ML-r2SCAN+rVV10 with HSE06 band edges predicts that Im-3m Ta(110) on P-3m1 Mg3Nb6O11(10-10), fit 2 (remark: this method failed a lab check) has a Schottky barrier to the conduction band of 0.47 eV.